Compound & Symmetry & Case & Functional & Remark & Ionization energy [eV] \\
\hline
Cu2 K2 S1 Se1 (122) surface & Amm2, orthorhombic & from the bulk band edges & ML-HSE06 & - & 4.4 \\
Gd2NbO5 & C2/m & (010) surface, from the bulk band edges & ML-r2SCAN & - & 2.9 \\
Ca3 Mg1 O9 Sb2 (11$\bar{2}$4) surface & P6$_{3}$/mmc, hexagonal & from the bulk band edges & ML-r2SCAN & - & 6.2 \\
Cr2 Mn1 Se4 (201) surface & C2/m, monoclinic & from the bulk band edges & ML-HSE06 & - & 5.7 \\
lithium tetrabromogallate (LiGaBr$_{4}$) & P2$_{1}$/c, monoclinic & (010) facet, from the bulk band edges & ML-r2SCAN+rVV10 & - & 7.5 \\
Ca1 La2 Mg1 Te8 Y2 (130) surface & Cmcm, orthorhombic & from the bulk band edges & ML-r2SCAN+rVV10 & - & 4.9 \\
Na1 S6 Si2 Tb1 (101) surface & P$\bar{1}$, triclinic & from the bulk band edges & ML-HSE06 & 4f levels left out & 6.6 \\
Ba3Ge4Se & Pnma & (101) surface, from the bulk band edges & ML-r2SCAN+rVV10 & - & 3.4 \\
B1 Gd4 In1 O17 Zr4 (001) surface & P$\bar{1}$, triclinic & from the bulk band edges & ML-HSE06 & - & 7.2 \\
Cl2 F3 H1 K2 Ni2 O1 (11$\bar{1}$) surface & P2$_{1}$/c, monoclinic & from the bulk band edges & ML-HSE06 & - & 6.8 \\
AgBiMoO5 & C2/c & (001) surface, from the bulk band edges & ML-HSE06 & - & 7.2 \\
Mg1 O6 Sr1 Te2 (301) surface & Pnma, orthorhombic & from the bulk band edges & ML-HSE06 & - & 6.6 \\
Au2 Se3 Si1 (100) surface & Cmc2$_{1}$, orthorhombic & from the bulk band edges & ML-r2SCAN & - & 5.4 \\
Ca1 S4 Sn1 Sr2 (111) surface & P2/m, monoclinic & from the bulk band edges & ML-HSE06 & - & 4.2 \\
Cd1 Hf2 O6 Sr1 (011) surface & Cmcm, orthorhombic & from the bulk band edges & ML-r2SCAN & - & 6.6 \\
Cu2 S1 Te2 Zr1 (20$\bar{1}$) surface & C2/m, monoclinic & from the bulk band edges & ML-r2SCAN & - & 4.7 \\
Rb5Cu2Ru2Br15 & P-1 & (111) surface, from the bulk band edges & ML-HSE06 & - & 6.0 \\
Zr3WN6 & Cmc21 & (110) surface, from the bulk band edges & ML-HSE06 & - & 5.9 \\
strontium orthoborate (Sr$_{3}$(BO$_{3}$)$_{2}$) & R$\bar{3}$c, rhombohedral & (0001) facet, from the bulk band edges & ML-r2SCAN & - & 5.0 \\
La1 O5 Sn1 Y1 (110) surface & Pbam, orthorhombic & from the bulk band edges & ML-HSE06 & - & 6.5 \\
Al8 La7 O24 Y1 (221) surface & Pm$\bar{3}$m, cubic & from the bulk band edges & ML-HSE06 & - & 7.1 \\
lanthanum titanium trioxide (LaTiO$_{3}$) & Pnma, orthorhombic & (001) facet, from the bulk band edges & ML-HSE06 & - & 3.4 \\
PbTiO3 & Amm2 & (010) surface, from the bulk band edges & ML-r2SCAN & - & 5.9 \\
Mg1 O4 Sc2 (130) surface & Cmcm, orthorhombic & from the bulk band edges & ML-r2SCAN & - & 5.4 \\